Surrogate-model predictions

* orthorhombic RuB$_{2}$(110)/tetragonal Si$_{3}$Ge(110) [diamond structure (100)] interface: ML-predicted r2SCAN+rVV10 (remark: this method failed a lab check: work of separation) work of separation 2.6 J/m²
* MAX-phase V$_{2}$GaC(0001)/orthorhombic Si$_{2}$CN$_{4}$(100) interface: ML-predicted r2SCAN+rVV10 (remark: this method failed a lab check: work of separation) work of separation 2.8 J/m²
* Tl(0001) coating on δ-MoN-structured MoN(10−11): ML-predicted r2SCAN+rVV10 (remark: this method has passed no lab check, and failed one on pairs that react) work of separation 1.6 J/m²
* cubic PbSe(111)/orthorhombic Y$_{3}$TaO$_{7}$(110) interface: ML-predicted r2SCAN+rVV10 work of separation 0.5 J/m²